Estimates for ideal, clean interfaces

[ML-r2SCAN+rVV10] cubic NdSe(100)/orthorhombic BaCl2(100) junction (remark: this method failed a lab check: work of separation): separation work = 0.59 J m-2
[ML-r2SCAN+rVV10] α-Al(110)/rhombohedral BaNiF6(10-10) junction (remark: this method failed a lab check: work of separation): separation work = 2.43 J m-2